Surrogate-model predictions

β-Ga2O3, Mo_Ga–Y_Ga pair
functional: estimated HSE
remark: shallow levels aren't counted
transition level ε(3+/2+) measured from the VBM: 1.35 eV

zinc-blende ZnSe (No. 216), Mo_Zn–F_i pair
functional: surrogate HSE
remark: shallow levels aren't counted
transition level ε(0/1-) measured from the VBM: 1.73 eV

α-Al2O3, As_Al–Si_Al pair
functional: ML-predicted HSE
pair binding energy (Fermi level at the conduction band minimum, positive = bound): 0.41 eV

wurtzite ZnO (No. 186), Ga_Zn–Li_i pair
functional: surrogate HSE
pair binding energy (neutral pair from neutral constituents, positive = bound): -0.56 eV

m-HfO2, V_Hf–V_Hf pair
functional: ML-HSE
pair binding energy ((V_Hf–V_Hf)⁰ formed from V_Hf⁰ + V_Hf⁰, positive = bound): 1.13 eV

zinc-blende Si0.5Ge0.5 (No. 216), Mg_Ge–Sb_Si pair, an ordered alloy
functional: ML-estimated HSE
remark: shallow levels aren't counted
transition level ε(1+/1-) measured from the VBM: 0.05 eV

CuAu-I ordered InGaAs2 (P-4m2), F on As's site next to Sn on In's site, an ordered alloy
functional: ML-predicted HSE
pair binding energy (Fermi level at the conduction band minimum, positive = bound): 0.56 eV

zinc-blende GaSb (No. 216), interstitial B (B_i) diffusion, neutral charge state
functional: surrogate HSE
migration barrier: 0.74 eV

zinc-blende GaAs, Sr_Ga–Mn_i pair
functional: ML-estimated HSE
pair binding energy ((Sr_Ga–Mn_i)¹⁺ formed from Sr_Ga¹⁻ + Mn_i²⁺, positive = bound): 0.91 eV

anatase TiO2 (No. 141), Si_O–Na_i pair
functional: ML-HSE
pair binding energy ((Si_O–Na_i)¹⁺ formed from Si_O⁰ + Na_i¹⁺, positive = bound): 0.23 eV

cubic BAs (No. 216), C_As–W_B pair
functional: estimated HSE
pair binding energy ((C_As–W_B)⁰ formed from C_As¹⁻ + W_B¹⁺, positive = bound): 1.25 eV

2H-WS2, Zn_W–Co_i pair
functional: surrogate HSE
remark: shallow levels aren't counted
transition level ε(0/1-) measured down from the CBM: 1.29 eV

wurtzite GaN (No. 186), Mg_Ga–Fe_i pair
functional: ML-predicted HSE
remark: shallow levels aren't counted
transition level ε(2+/1+) measured down from the CBM: 2.44 eV

wurtzite AlN (P63mc), O on N's site next to O on N's site
functional: surrogate HSE
pair binding energy ((O_N–O_N)²⁻ formed from O_N¹⁻ + O_N¹⁻, positive = bound): 0.33 eV

LiTaO3 (R3c), Co migration by the interstitial mechanism, rhombohedral, charge +2
functional: ML-r²SCAN
migration barrier: 1.8 eV

HfSiO4 (I41/amd), P migration by the vacancy mechanism, zircon-type, on O's site, paired with a vacancy of O, charge -1
functional: ML-estimated r²SCAN
migration barrier: 4.12 eV